## Cl1 Hf1 S6 Ti2 in #148
ML-r²SCAN results
volume: 22.7 Å³ per atom

## KScMo3O8 in P63mc
ML-r²SCAN results
reflectance below the gap: 0.158